Neural-network predictions for possibly hypothetical materials:

SiO2/HfO2 (amorphous, oxide dipole layer with Ga/In = 50/50) by ML-r²SCAN (remark: a learned potential made the glass; this method failed a lab check; the HfO2 is largely crystalline) → Vth shift -0.037 V
SiO2/HfO2 (amorphous, oxide dipole layer with Gd/Tl = 75/25) by ML-r²SCAN (remark: a learned potential made the glass; this method failed a lab check; the HfO2 is largely crystalline) → Vth shift -0.635 V
SiO2/HfO2 (amorphous, oxide dipole layer with Ba/Na = 50/50) by ML-r²SCAN (remark: a learned potential made the glass; this method failed a lab check; the HfO2 is largely crystalline) → Vth shift -1.499 V
SiO2/HfO2 (amorphous, oxide dipole layer with B/Dy = 75/25) by ML-r²SCAN (remark: a learned potential made the glass; this method failed a lab check; the HfO2 is largely crystalline) → Vth shift -0.230 V